1. CuZn₅Zr₆ in No. 15: ML-DFT (r2SCAN) elastic constant (C13) 80 GPa
2. BaYb₈ in No. 6: ML-DFT (r2SCAN) elastic constant (C13) 8 GPa
3. ordered Si₀.₅Ge₀.₅TcNiS in No. 115: ML-DFT (r2SCAN) elastic constant (C13) 100 GPa
4. BaGdGe₂Ni₂Si₄ in No. 166: ML-DFT (r2SCAN) elastic constant (C13) 44 GPa
5. NaP₂S₆Y in No. 5: ML-r2SCAN+rVV10 elastic constant (C13) 10 GPa
6. N₃ScSr₄ in No. 25: ML-DFT (r2SCAN) elastic constant (C13) 24 GPa
7. Ge₂Sc₃Zn₂ in No. 71: ML-DFT (r2SCAN) elastic constant (C13) 47 GPa
8. CoGaNi in No. 62: ML-DFT (r2SCAN) elastic constant (C13) 116 GPa
9. BaScSn in No. 129: ML-DFT (r2SCAN) elastic constant (C13) 23 GPa
10. Ga₆MgNi₃ in No. 166: ML-DFT (r2SCAN) elastic constant (C13) 56 GPa
11. Sr6AsP2N in P21/c: ML-r2SCAN+rVV10 elastic constant (C13) 27 GPa
12. TlHV2O7 in P21/c: ML-DFT (r2SCAN) elastic constant (C13) 28 GPa